Estimates only: a machine-learned model predicted what each named method would give, and no value below is a calculation or measurement. Some random noise has been added.

The short answer is that the surrogate r²SCAN work of separation after relaxation for copper (111) bonded to Ta-terminated tungsten carbide-type tantalum nitride (0001) with F impurities at 5.8e14 cm⁻² in between (remark: not checked against measurements) is 1.5 J/m².
For the complex binding energy (neutral defects, positive if bound) of Al on Si's site next to interstitial Zn in beta-Si3N4 (P63/m), surrogate HSE06 yields about 5.0 eV.
When tantalum disilicide (10-11) coated with cerium (001), with an amount of H equivalent to 1.40 ML at the boundary (remark: this method has passed no lab check, and failed one on pairs that react) is treated with surrogate r2SCAN+rVV10, the work of separation after relaxation is 2.73 J/m².
[surrogate HSE06] The binding energy (positive if they attract) (between neutral defects) for substitutional zinc adjacent to interstitial hafnium in diamond cubic Si is 2.1 eV.
Based on surrogate HSE06, the pair binding energy (energy cost of separating the pair) for neutral pair from neutral constituents for interstitial F next to interstitial Ru in diamond cubic Si (Fd-3m) is estimated at 0.6 eV.
Density functional theory with surrogate HSE06 puts the interstitial-to-cluster binding energy for a single Nb interstitial attached to the Mg3V cluster in Ge (remark: all defects neutral) at about 2.30 eV.
In the surrogate r2SCAN+rVV10 description of platinum (001) deposited over a sheet density of 1.1e15 C atoms per cm² on strontium hafnate (001) (remark: this method failed a lab check: a work of adhesion's change between two substrates), the relaxed separation energy per unit area is 1.7 J/m².
Using surrogate HSE06, we find that the pairing energy (> 0 is attractive) for neutral pair from neutral constituents for the complex formed by a Cu-for-B substitution and an interstitial Al atom in h-BN is 8.54 eV.
Within surrogate HSE06, the pair dissociation energy (energy needed to split the neutral pair into isolated neutral defects) for 1L molybdenum ditelluride containing the Bi-on-Te substitution and an added Na atom on top of the layer as nearest neighbours comes to 1.4 eV.
If you need the segregation energy (final minus initial energy as the dopant leaves the semiconductor interior for the best interface site) for Ta2AlC on silicon (100) with the Sb-on-Si substitution at the interface (remark: an idealized interface), surrogate r²SCAN gives -0.5 eV.
At the surrogate r²SCAN level, the work of separation (relaxed separated slabs minus the joined interface, per unit area, with the impurity on its preferred side) for tungsten (110) in contact with Si-terminated cobalt monosilicide (111) across an interface containing C at 4.0 atoms per nm² (remark: not checked against measurements) is 3.7 J/m².
Based on surrogate r²SCAN, the segregation energy per atom (most stable interface position minus a position inside the semiconductor) for a substitutional S atom at the buried interface of Rh2Si (Co2Si type)-covered silicon (110) (remark: an idealized interface) is estimated at -2.2 eV.
The surrogate HSE06 overall cluster binding energy (all species neutral, positive when more stable than the fully separated parts) for a vacancy whose nearest neighbours include one Bi and three Te in α-Ge is 8.84 eV.
System: tin (100) deposited over 5.4e14 Al atoms per square centimetre on ε-TaN-type tantalum nitride (10-11) (remark: this method has passed no lab check, and failed one on pairs that react); functional: surrogate r2SCAN+rVV10; interfacial work of separation: 1.7 J/m².
Within surrogate r²SCAN, the segregation energy (best interface site versus semiconductor bulk, negative values favour pile-up) for interstitial Hf where divanadium hydride meets silicon (100) (remark: an idealized interface) comes to -3.3 eV.
Density functional theory with surrogate r²SCAN puts the work of separation after relaxation for gallium (010)/beryllium oxide (11-20) with a sheet density of 1.2e15 H atoms per cm² between film and substrate (remark: not checked against measurements) at about 0.1 J/m².
The predicted pairing energy (neutral defects, positive means attraction) for Ta in an interstitial position paired with O-site N in anatase titanium(IV) oxide (I4_1/amd, #141), using surrogate HSE06, is 3.06 eV.
For Nb on Ti's site next to Si on O's site in rutile TiO2 (P42/mnm), the E_bind for neutral defects (> 0 is attractive) expected from surrogate HSE06 is about 0.5 eV.
